Machine-learning estimates, not calculations

Task: estimate the ML-DFT-HSE06 result for the Hf–Ca complex (Hf_Si–Ca_Si) in alpha-quartz SiO2 (P3221, no. 154).
Answer: complex binding energy for Ca_Si′′ + Hf_Si^{×} → (Ca_Si-Hf_Si)′′ (> 0 is attractive) 0 eV

Q: What does surrogate DFT-HSE06 give for Be on Si's site next to Ta on Si's site in ZrSiO4 (I41/amd)?
A: The complex binding energy for Be_Si′′ + Ta_Si′ → (Be_Si-Ta_Si)′′′ (> 0 is attractive) is -0.29 eV.